Machine-learning estimates, not calculations

[ML-estimated HSE06] o-HfO2 (Pca2_1, #29), nitrogen-sodium pair (N_O–Na_i): binding energy E_b (> 0 is attractive) for N_O^+5 + Na_i^+1 ⇌ (N_O-Na_i)^+6 = -0.34 eV